# Properties predicted by machine learning for materials that may not exist (not simulated directly)

We ran ML-r²SCAN+rVV10 on the cadmium(0001)–1L-phosphorene interface and found that its work per unit area to rigidly separate the interface is 0.54 J/m^2.
We ran ML-r²SCAN+rVV10 on the niobium(110)–1L-GaS interface and found that its work per unit area to rigidly separate the interface is 4.65 J/m^2.
When the iridium oxide (110)–1L-MoSe2 interface is calculated with ML-r²SCAN+rVV10, the work per unit area to rigidly separate the interface is 0.51 J/m^2.
We ran ML-r²SCAN+rVV10 on the cobalt disilicide (111)–1L-GeSe interface and found that its work per unit area to rigidly separate the interface is 1.22 J/m^2.
When monolayer SnS2 on TaN(100) is calculated with ML-r²SCAN+rVV10, the work per unit area to rigidly separate the interface is 4.62 J/m^2.
We ran ML-r²SCAN+rVV10 on the palladium(111)–1L-GeSe interface and found that its work per unit area to rigidly separate the interface is 2.26 J/m^2.
When the indium(101)–1L-ZrS2 interface is calculated with ML-r²SCAN+rVV10, the work per unit area to rigidly separate the interface is 0.57 J/m^2.
When the hafnium nitride (100)–1L-SnSe2 interface is calculated with ML-r²SCAN+rVV10, the work per unit area to rigidly separate the interface is 2.98 J/m^2.